Machine-learning estimates, not calculations

Calculations on Mg on interstitial sites in charge state 0 in SiC (4H) with surrogate HSE06 yield a rate-limiting migration barrier of 2.04 eV.